Surrogate-model predictions

{"compound": "film of Pnma CaH2 (001) on P-3m1 CaMg2N2 (0001)", "method": "ML-predicted r2SCAN+rVV10", "work of separation W_sep [J m⁻²]": 1.29}
{"compound": "film of Cmcm ZrSi2 (010) on Cmcm TiSi2 (001)", "method": "ML-predicted r2SCAN+rVV10", "work of separation W_sep [J m⁻²]": 2.78}
{"compound": "film of I41/amd Sn (110) on P4/mmm Ca3BN3 (110)", "method": "ML-predicted r2SCAN+rVV10", "remark": "this method failed a lab check: work of separation", "work of separation W_sep [J m⁻²]": 0.94}
{"compound": "film of Pm-3n Nb3Au (110) on Cmc21 BaZnF4 (010)", "method": "ML-predicted r2SCAN+rVV10", "remark": "this method failed a lab check: work of separation", "work of separation W_sep [J m⁻²]": 1.1}